Machine-learning estimates, not calculations

Compound  Symmetry  Case  Functional  Migration barrier [eV]
CdTe  F-43m  Ru migration by the interstitial mechanism, zinc-blende, charge +2  ML-estimated r²SCAN  0.84